Estimated by a model fitted to DFT

formula; theory; interfacial work of separation [J/m^2]
P3121 BeF2(10-11) on F-43m LuNiSb(110); ML-estimated r2SCAN+rVV10; 1.2
bcc Ta(110) on a C15 MgCu2(100) substrate; ML-estimated r2SCAN+rVV10; 3.38